Machine-learning estimates, not calculations

| crystal | space group | system | functional | result |
|---|---|---|---|---|
| cubic BN | - | Br on N's site next to Ti on B's site | ML-estimated HSE06 | binding energy for E_F pinned at the conduction band's bottom 1.82 eV |
| monoclinic HfO2 | - | nearest-neighbour pair of the As-on-Hf substitution and a single Li interstitial | ML-estimated HSE06 | complex binding energy for total charge +2 0.25 eV |
| MgO | Fm-3m | Fe atom occupying a Mg site paired with substitutional Sb on the Mg sublattice | ML-estimated HSE06 | pair binding energy at total charge +1 0.31 eV |
| wurtzite GaN | P63mc | Si_Ga-C_i pair | estimated HSE06 | complex binding energy, Si_Ga(+1) + C_i(+1) → Si_Ga–C_i(+2) -0.35 eV |
| α-quartz SiO2 | P3221 | As on Si's site next to interstitial vanadium (V, which isn't a vacancy) | ML-predicted HSE06 hybrid DFT | pair binding energy (E$_F$ at the VBM, energy cost of separating the pair) -1.8 eV |
| zinc-blende InP | - | one O atom in place of a host P atom immediately neighbouring a vacancy left by a missing In atom | estimated HSE06 | equilibrium binding energy at mid-gap 1.75 eV |
| wurtzite AlN | P63mc | Y on Al's site next to interstitial K | surrogate HSE06 | complex binding energy, Y_Al(0) + K_i(-1) → Y_Al–K_i(-1) 0.59 eV |
| bixbyite In2O3 | Ia-3 | Sr on In's site next to interstitial In | ML-predicted HSE06 | binding energy in the neutral charge state 3.65 eV |
| zinc-blende GaP | - | complex of a Lu_Ga substitution and oxygen substituting for phosphorus | estimated HSE06 | neutral binding energy 0.97 eV |
| rutile TiO2 | - | substitutional Te on the O site paired with one Cl atom in an interstitial position at nearest-neighbour distance | ML-HSE06 | binding energy (positive if they attract) (Te_O(+4) + Cl_i(+1) → Te_O–Cl_i(+5)) 0.24 eV |
| bixbyite Y2O3 | - | H interstitial directly beside the Nb-on-Y substitution | ML-predicted HSE06 | binding energy (positive if they attract) (Nb_Y(+2) + H_i(+1) → Nb_Y–H_i(+3)) -0.18 eV |
| 3C-SiC | - | complex of C in place of one Si atom and a Ni atom at an interstitial site | ML-predicted HSE06 | binding energy of the +1 complex 1.11 eV |
| zinc-blende ZnS | F-43m | Na_Zn-Ti_Zn complex | estimated HSE06 | binding energy (positive if they attract) (Na_Zn(-1) + Ti_Zn(0) → Na_Zn–Ti_Zn(-1)) 0.09 eV |
| hexagonal La2O3 | P-3m1 | one W atom in place of a host La atom next to one N atom in place of a host O atom | ML-HSE06 | association energy for N_O(-1) + W_La(+2) → N_O–W_La(+1) 1.32 eV |
| diamond | - | Cl_C-Se_C complex | estimated HSE06 | binding energy evaluated at the conduction band's bottom 4.83 eV |
| β-Si3N4 | - | first-neighbour pair formed by La substituting for Si and Si on the N sublattice | surrogate HSE06 | energy gain upon La_Si(+1) + Si_N(+2) + h⁺ → La_Si–Si_N(+4) 5.24 eV |
| α-Al2O3 | R-3c | one Li atom in place of a host Al atom as a nearest neighbour of the Be_Al substitutional defect | surrogate HSE06 | energy gain upon Be_Al(+1) + Li_Al(0) → Be_Al–Li_Al(+1) 0.98 eV |
| crystalline InGaZnO4, with Ga and Zn ordered in rows | - | Si substituting for Zn immediately neighbouring Na at a site normally held by Zn | surrogate HSE06 | E_B (neutral) 3.48 eV |
| orthorhombic Si2N2O | - | H atom at an interstitial site beside Li at a Si site | surrogate HSE06 | E_B (neutral) 5.48 eV |
| 2H-WSe2 | - | interstitial Fe beside Mo substituting for W | ML-predicted HSE06 | charge-conserving binding energy for Mo_W(0) + Fe_i(+1) → Mo_W–Fe_i(+1) -0.05 eV |
| m-ZrO2 | - | extra Na atom between lattice sites as a nearest neighbour of an interstitial Ni atom | ML-predicted HSE06 | binding energy for E_F pinned at the conduction band's bottom 0.51 eV |
| zinc-blende BAs | - | F on As's site next to Mg on B's site | ML-estimated HSE06 | binding energy (Fermi level at mid-gap) 2.43 eV |
| zinc-blende SiGe | F-43m | nearest-neighbor pair of substitutional zinc on the silicon sublattice and a Sc_Ge substitution, an ordered alloy | surrogate HSE06 | binding energy (positive if they attract) (Fermi level at the conduction band's bottom) -0.78 eV |
| wurtzite BeO | P63mc | F interstitial beside a N_O substitution | ML-HSE06 | stabilization energy of the pair in N_O(-1) + F_i(-3) → N_O–F_i(-4) -0.88 eV |